ML-r2SCAN with HSE06 band edges predicts that Oᵢ in SrZn₂Si₂O₇ [Pmn2₁, #31] (remark: further charges may be stable) has a transition level above valence band (0/-1) of 2.69 eV. ML-r²SCAN gives Tm2SnS5 [Imm2] (remark: without LO-TO splitting) a highest zone-center phonon of 375 cm-1. ML-GGA-PBEsol predicts that Cu₇Ir [Im3̄m, #229] has a resistivity at 300 K of 6.0 μΩ cm. ML-HSE gives La2V5Co3Sb3O24 [Fddd] an estimated band gap of 1.89 eV. ML-r²SCAN predicts that RbCuZrSe₃ [Cmcm, #63] (remark: without LO-TO splitting) has a highest zone-center phonon of 231 cm-1. ML-HSE predicts that a (101̄4)-oriented BaMn(SO₄)₂ surface [R3̄, #148] (from the bulk band edges) has an ionization potential of 7.72 eV. ML-r²SCAN gives Zr5Si3 on AlGaN2(0001) an interface energy of 0.45 J/m². ML-QSGW predicts that C₁₉H₃₁ClN₂O [P2₁/m, #11] has an estimated band gap of 8.03 eV. ML-PBEsol + SOC gives Si₃Te₂ [I4/mmm, #139] a resistivity at 300 K of 26.3 μΩ cm. ML-r2SCAN+rVV10, without spin-orbit coupling, averaged at 300 K, over all directions predicts that Ho₆IrO₁₂ [R3̄, #148] has a mean hole mass of 5.9 mₑ. ML-r²SCAN gives MnCo2Al8 [Cmmm] an estimated band gap of 0.00 eV. ML-r²SCAN predicts that a-Fe₀.₈₃Co₀.₀₈Zr₀.₀₄B₀.₀₅ (remark: a learned potential made the glass) has a density of 7.61 g/cm³.